Surrogate-model predictions

According to ML-estimated r2SCAN+rVV10, trigonal La₂O₃(011̄1) grown on rhombohedral RbTmS₂(0001) has a work of separation of 0.28 J m-2.
According to ML-estimated r2SCAN+rVV10, cubic SrTl(100) grown on orthorhombic Ir₃Si₄(100) has a work of separation of 1.99 J m-2.
At the ML-estimated r2SCAN+rVV10 level, tetragonal TaO₂(100) grown on rhombohedral RbTbSe₂(101̄4) (remark: this method failed a lab check: work of separation) shows a work of separation of 0.61 J m-2.
At the ML-estimated r2SCAN+rVV10 level, P4/mmm CoPt(101) on Fd-3m Ge(110) (remark: this method failed a lab check: work of separation) shows a work of separation of 2.77 J m-2.
At the ML-estimated r2SCAN+rVV10 level, W(110) deposited on SrF₂(111) (remark: this method failed a lab check: a work of adhesion's change between two substrates) shows a work of separation of 0.62 J m-2.
At the ML-estimated r2SCAN+rVV10 level, Au(001) deposited on Ti₂N(101) (remark: this method has passed no lab check, and failed one on pairs that react) shows a work of separation of 3.2 J m-2.
According to ML-estimated r2SCAN+rVV10, cubic Na(100) grown on cubic YNi₂(110) has a work of separation of 1.22 J m-2.
According to ML-estimated r2SCAN+rVV10, trigonal CaZn₂P₂(101̄1) grown on trigonal BaMg₂Bi₂(101̄1) has a work of separation of 0.69 J m-2.
According to ML-estimated r2SCAN+rVV10, cubic HoTl(110) grown on rhombohedral LaAlO₃(112̄0) (remark: this method failed a lab check: work of separation) has a work of separation of 2.05 J m-2.
At the ML-estimated r2SCAN+rVV10 level, hexagonal Zr₂InN(101̄0) grown on tetragonal CuGaS₂(101) (remark: this method failed a lab check: work of separation) shows a work of separation of 1.34 J m-2.
According to ML-estimated r2SCAN+rVV10, P6/mmm BaAg5(0001) on Fm-3m Pt(111) has a work of separation of 3.07 J m-2.
According to ML-estimated r2SCAN+rVV10, cubic BAs(111)A grown on tetragonal ScPO₄(100) has a work of separation of 0.58 J m-2.